Crystal & Symmetry & Theory & Energy advantage of parallel spin alignment over the best alternative arrangement [meV per magnetic atom] \\
\hline
trigonal CoTe3Pd3S & P3m1 & ML-r2SCAN+rVV10 & -6 \\